Q: What does ML-r²SCAN+rVV10 give for glassy Bi$_2$O$_3$-doped GeO$_2$ (12.4 mol% Bi$_2$O$_3$) (remark: a learned potential made the glass)?
A: The elastic modulus is 45.9 GPa.

Task: estimate the ML-r²SCAN+rVV10 result for glassy In$_2$O$_3$-GeO$_2$-SiO$_2$ (molar ratio 43.9:37.4:18.7) (remark: a learned potential made the glass).
Answer: elastic modulus 92 GPa

Task: estimate the ML-r²SCAN+rVV10 result for glassy ZrO$_2$-P$_2$O$_5$-La$_2$O$_3$-Al$_2$O$_3$ (molar ratio 83:6.4:5.3:5.3) (remark: a learned potential made the glass).
Answer: elastic modulus 118 GPa

Q: What does ML-r²SCAN+rVV10 give for amorphous Ti62Bi21Pb17 oxide (remark: a learned potential made the glass)?
A: The elastic modulus is 76 GPa.

Q: What does ML-r²SCAN+rVV10 give for glassy Al$_2$O$_3$-SiO$_2$-CaO (molar ratio 48.1:43:8.9) (remark: a learned potential made the glass)?
A: The elastic modulus is 113 GPa.

Task: estimate the ML-r²SCAN+rVV10 result for glassy GeO$_{0.82}$N$_{0.79}$ (remark: a learned potential made the glass).
Answer: elastic modulus 97 GPa

Q: What does ML-r²SCAN+rVV10 give for glassy In$_2$O$_3$-GeO$_2$-Al$_2$O$_3$-WO$_3$ (molar ratio 55.2:35.2:4.8:4.8) (remark: a learned potential made the glass)?
A: The elastic modulus is 100 GPa.

Task: estimate the ML-r²SCAN+rVV10 result for glassy Hf$_{0.56}$Y$_{0.26}$Zr$_{0.18}$O$_{1.31}$N$_{0.37}$ (remark: a learned potential made the glass).
Answer: elastic modulus 141 GPa

Task: estimate the ML-r²SCAN+rVV10 result for amorphous Sb9Te83Se8 (remark: a learned potential made the glass).
Answer: elastic modulus 19.4 GPa

Task: estimate the ML-r²SCAN+rVV10 result for glassy Te$_{73}$Sn$_{14}$Sb$_{13}$ (remark: a learned potential made the glass).
Answer: elastic modulus 22.3 GPa

Q: What does ML-r²SCAN+rVV10 give for glassy Se$_{56}$Ge$_{22}$As$_{14}$P$_8$ (remark: a learned potential made the glass)?
A: The elastic modulus is 18.4 GPa.

Q: What does ML-r2SCAN give for amorphous Fe42Mn38Ta20 (remark: a learned potential made the glass; the modulus is about 15% above a fully relaxed glass's)?
A: The elastic modulus is 132 GPa.

Task: estimate the ML-r²SCAN+rVV10 result for glassy Nb$_2$O$_5$-HfO$_2$ (26.1 mol% HfO$_2$, balance Nb$_2$O$_5$) (remark: a learned potential made the glass).
Answer: elastic modulus 73 GPa

Q: What does ML-r2SCAN give for amorphous Co75B22Nb3 (remark: a learned potential made the glass; the modulus is about 15% above a fully relaxed glass's)?
A: The elastic modulus is 185 GPa.

Task: estimate the ML-r²SCAN+rVV10 result for amorphous Si32S8Se60 (remark: a learned potential made the glass).
Answer: elastic modulus 12.9 GPa

Task: estimate the ML-r²SCAN+rVV10 result for glassy Ge$_{40}$Te$_{33}$Si$_{27}$ (remark: a learned potential made the glass).
Answer: elastic modulus 47.9 GPa

Task: estimate the ML-r²SCAN+rVV10 result for glassy TiO$_2$-MgO-Nb$_2$O$_5$ (molar ratio 73.9:17.4:8.7) (remark: a learned potential made the glass).
Answer: elastic modulus 115 GPa

Q: What does ML-r2SCAN give for melt-quenched amorphous Co$_{49}$Al$_{20}$B$_{20}$Cr$_{11}$ (remark: a learned potential made the glass; the modulus is about 15% above a fully relaxed glass's)?
A: The elastic modulus is 177 GPa.

Task: estimate the ML-r²SCAN+rVV10 result for glassy Ga$_{53}$Te$_{31}$Ge$_{16}$ (remark: a learned potential made the glass).
Answer: elastic modulus 55 GPa

Task: estimate the ML-r2SCAN result for melt-quenched amorphous Fe$_{86}$B$_{11}$Co$_3$ (remark: a learned potential made the glass; the modulus is about 15% above a fully relaxed glass's).
Answer: elastic modulus 157 GPa

Task: estimate the ML-r²SCAN+rVV10 result for glassy Se$_{36}$S$_{35}$Bi$_{29}$ (remark: a learned potential made the glass).
Answer: elastic modulus 20.2 GPa

Task: estimate the ML-r²SCAN+rVV10 result for glassy SiO$_2$-Y$_2$O$_3$-P$_2$O$_5$ (molar ratio 69.3:22.9:7.8) (remark: a learned potential made the glass).
Answer: elastic modulus 78 GPa

Q: What does ML-r²SCAN+rVV10 give for glassy PbO-P$_2$O$_5$ (molar ratio 74.2:25.8) (remark: a learned potential made the glass)?
A: The elastic modulus is 34.5 GPa.

Q: What does ML-r2SCAN give for melt-quenched amorphous Co$_{65}$P$_{18}$Fe$_{17}$ (remark: a learned potential made the glass; the modulus is about 15% above a fully relaxed glass's)?
A: The elastic modulus is 160 GPa.